Surrogate-model predictions

monoclinic HfO2, Be-on-Hf substitution in the first coordination shell of Lu substituting for Hf by estimated HSE06 -> binding energy (positive if they attract) (Be_Hf(0) + Lu_Hf(-1) → Be_Hf–Lu_Hf(-1)) 0.8 eV
4H-silicon carbide, defect pair of a vanadium substitutional on Si and a vanadium substitutional on Si by ML-predicted HSE06 -> complex binding energy for neutral pair from neutral constituents (positive means attraction) 0.48 eV
diamond cubic Si (Fd-3m), interstitial Cr atom next to Mn at an interstitial site by estimated HSE06 -> binding energy of the neutral pair 0.93 eV
α-Al2O3, -1 state of As on O moving with a neighbouring V_O by surrogate r2SCAN -> migration enthalpy 4.82 eV
beta-Ga2O3 (C2/m), complex of magnesium on the gallium site and a nickel atom at an interstitial site by ML-HSE06 -> binding energy associated with Mg_Ga(-1) + Ni_i(+1) → Mg_Ga–Ni_i(0) 0.64 eV
ZrO2 (P21/c), Ru_i in charge state +2, monoclinic by ML-r2SCAN -> rate-limiting migration barrier 3.6 eV
wurtzite AlN, nearest-neighbour pair of one Li atom in an interstitial position and Sn on the Al sublattice by ML-predicted HSE06 (remark: shallow levels aren't counted) -> depth of the 0/-1 level below the CBM 0.18 eV